Estimates for ideal, clean interfaces

Formula & Method & Remark & Interfacial work of separation [J/m^2] \\
\hline
Pb(111) in contact with O-terminated PtCoO₂(0001) & ML-estimated r2SCAN+rVV10 & this method has passed no lab check, and failed one on pairs that react & 2.42 \\
Fm-3m GeTe(110) on P4/nmm LaOBr(001) & ML-estimated r2SCAN+rVV10 & - & 0.3 \\
CuAu(101) on TiSi2(001) (C49 structure) & ML-estimated r2SCAN+rVV10 & this method has passed no lab check, and failed one on pairs that react & 2.65 \\
LuPd(111)/ScPt₃(100) interface & ML-estimated r2SCAN+rVV10 & - & 4.22 \\
Au(111) in contact with ThO₂(110) & ML-estimated r2SCAN+rVV10 & this method failed a lab check: a work of adhesion's change between two substrates & 0.92 \\
Ni₂Si(100)/Ba₂OTe(001) interface & ML-estimated r2SCAN+rVV10 & this method failed a lab check: work of separation & 1.26 \\
hexagonal NbN(10-10)/Ir₂Si(001) interface & ML-estimated r2SCAN+rVV10 & - & 2.34 \\
P4/mmm FeNi(001) on Fm-3m Xe(110) & ML-estimated r2SCAN+rVV10 & this method failed a lab check: work of separation & 0.02 \\
NbAs(103)/CaSO₄(001) interface & ML-estimated r2SCAN+rVV10 & this method failed a lab check: work of separation & 0.32 \\
ZrSe₂(0001)/hexagonal MoS₂(0001) interface & ML-estimated r2SCAN+rVV10 & - & 0.3 \\
ZrB₂(0001)/Dy(10-11) interface & ML-estimated r2SCAN+rVV10 & - & 4.35 \\
LaTe(100)/Th₃N₄(0001) interface & ML-estimated r2SCAN+rVV10 & this method failed a lab check: work of separation & 1.28 \\
TaIr₃(110)/Nb₃Sn(100) interface & ML-estimated r2SCAN+rVV10 & - & 5.56 \\
Sb(0001) in contact with BeO(10−10) & ML-estimated r2SCAN+rVV10 & this method failed a lab check: a work of adhesion's change between two substrates & 0.28 \\
Pm-3m BaMoO3(100) on Cmcm YGe(111) & ML-estimated r2SCAN+rVV10 & - & 1.99 \\
MnAs(10-10)/GeSe(100) interface & ML-estimated r2SCAN+rVV10 & this method failed a lab check: work of separation & 0.45 \\
P-4m2 Si3Ge(110) [diamond structure (100)] on Pca21 Bi2MoO6(100) & ML-estimated r2SCAN+rVV10 & - & 1.9 \\
SrH₂(001)/BaAgSb(10-12) interface & ML-estimated r2SCAN+rVV10 & - & 0.68 \\
AuZn(110)/MgCN₂(01-12) interface & ML-estimated r2SCAN+rVV10 & this method failed a lab check: work of separation & 0.58 \\
Zr(10-10)/MnPt(001) interface & ML-estimated r2SCAN+rVV10 & - & 4.1 \\
RbDyO₂(10-14)/RbHoO₂(10-14) interface & ML-estimated r2SCAN+rVV10 & - & 1.55 \\
Cu₂CdSiTe₄(001)/BaSnO₃(110) interface & ML-estimated r2SCAN+rVV10 & - & 0.78 \\
LuPd(110)/ZnSb₂O₆(101) interface & ML-estimated r2SCAN+rVV10 & this method failed a lab check: work of separation & 4.01 \\
Hf(0001)/SrIn₂O₄(100) interface & ML-estimated r2SCAN+rVV10 & this method failed a lab check: work of separation & 4.51 \\